## EuSb3O6 (space group P213), temperature: 300
ML-r²SCAN results
average LTC at 300 K excluding isotope scattering, from r2SCAN Boltzmann transport calculations: 1.02 W m⁻¹ K⁻¹

## Sm3O7P (space group C2/m), temperature: 300
ML-r²SCAN results
average LTC at 300 K excluding isotope scattering, from r2SCAN Boltzmann transport calculations: 2.75 W m⁻¹ K⁻¹

## TiGa2MgO6 (space group C2/c), at 300 kelvin
ML-r²SCAN results
lattice thermal conductivity without isotope scattering: 9.2 W m⁻¹ K⁻¹

## Zn2HgPd2Si2Te8 (space group P-4), temperature: 300
ML-r²SCAN results
average LTC at 300 K excluding isotope scattering, from r2SCAN Boltzmann transport calculations: 1.57 W m⁻¹ K⁻¹

## Ca2MnZnSi2O8 (space group C222), at 300 K
ML-r2SCAN+U results
lattice thermal conductivity without isotope scattering: 2.94 W m⁻¹ K⁻¹

## Ac2S3 (space group P21/m)
ML-r²SCAN results
average LTC at 300 K excluding isotope scattering, from r2SCAN Boltzmann transport calculations: 1.91 W m⁻¹ K⁻¹

## GaAgTeS (space group Cc)
ML-r²SCAN results
average LTC at 300 K excluding isotope scattering, from r2SCAN Boltzmann transport calculations: 0.99 W m⁻¹ K⁻¹

## Ga12ZnK4P10 (space group I-43m), temperature: 300
ML-r²SCAN results
average LTC at 300 K excluding isotope scattering, from r2SCAN Boltzmann transport calculations: 5.4 W m⁻¹ K⁻¹

## CsTh2P3 (space group P-3m1), at 300 K
ML-r²SCAN results
lattice thermal conductivity without isotope scattering: 3.6 W m⁻¹ K⁻¹

## Al2AuAgTe4 (space group I-42m), temperature: 300
ML-r2SCAN+rVV10 results
average LTC at 300 K excluding isotope scattering, from r2SCAN Boltzmann transport calculations: 0.61 W m⁻¹ K⁻¹

## Ag4Al2LuNdSe8 (space group P-1)
ML-r²SCAN results
average LTC at 300 K excluding isotope scattering, from r2SCAN Boltzmann transport calculations: 0.37 W m⁻¹ K⁻¹

## HfCuKSe3 (space group Pnma), temperature: 300
ML-r2SCAN+rVV10 results
average LTC at 300 K excluding isotope scattering, from r2SCAN Boltzmann transport calculations: 1.48 W m⁻¹ K⁻¹